K$_{3}$Ga$_{3}$PtO$_{8}$ (R$\bar{3}$m, rhombohedral); ML-r2SCAN; m$_{h}$*: 2.68 m₀
BaTiCo$_{6}$Ni$_{2}$F$_{22}$ (Cm, monoclinic); ML-r2SCAN+U; m$_{h}$*: 35 m₀
RbBaBi$_{3}$O$_{6}$ (P321, trigonal); ML-r2SCAN; m$_{h}$*: 1.73 m₀
C$_{6}$H$_{14}$N$_{2}$ (P2$_{1}$/c, monoclinic); ML-r2SCAN+rVV10; m$_{h}$*: 3.9 m₀
La$_{2}$PCl$_{2}$F (Ibam, orthorhombic); ML-r2SCAN; m$_{h}$*: 1.09 m₀
KSc$_{3}$O$_{5}$ (C2/m, monoclinic); ML-r2SCAN+rVV10; m$_{h}$*: 3.5 m₀
SrAgScS$_{3}$ (P2$_{1}$/m, monoclinic); ML-r2SCAN; m$_{h}$*: 0.86 m₀
FrFe$_{2}$Cl$_{7}$ (Aea2, orthorhombic); ML-r2SCAN+U+rVV10; m$_{h}$*: 9.0 m₀